Estimates, from a fitted model

# ML-estimated ε_∞; ML-estimated bulk modulus [GPa]
K0.95Cs0.05I | 2.6 11.9
La5Y3Te9S3 | 9 54
Ca4SN4 | 5.4 76
Cs6CoSe4 | 3.8 16.2
GaAs0.06P0.94 | 9 85
ZnGa2Se3.2S0.8 | 6.2 49.2
In0.31Al0.69N | 4.7 178
BrO | 3.8 8.9
Cs7Fe7V8O34 | 3.8 41.3
KCrSnS4 | 5.8 31.5
RbNiH3 | 4.2 28.1
ScAu3F12 | 2.6 19.3
Mn0.17Ni0.83Se2 | 15 76
ZnS0.26O0.74 | 4.2 116
K2CoClO2 | 2.8 27.6
Sr5Hg2O7 | 4.1 88
CoSe2Zn | 7.0 56
BaAg2MnS4 | 6.4 47.6
CaTi4Cd3O12 | 5.5 189
K3TiZnGa3O9 | 3.1 78
Ru0.93Ir0.07Se2 | 16 154
Si3As4 | 12 52
Al1.7Ga0.3O3 | 3.1 238
Ce0.92La0.08Fe4P12 | 22 145